Rough figures, taken from calculations and perturbed at random

α-aluminium oxide, C incorporated on the O sublattice by approximate HSE06 hybrid DFT -> ε(+3/+2) − Ev 2.44 eV